Machine-learning estimates, not calculations

AgInSe2 (110) covered by NbTe2 (10-1); ML-predicted r2SCAN+rVV10 (remark: this method failed a lab check: work of separation); work of separation: 0.21 J/m2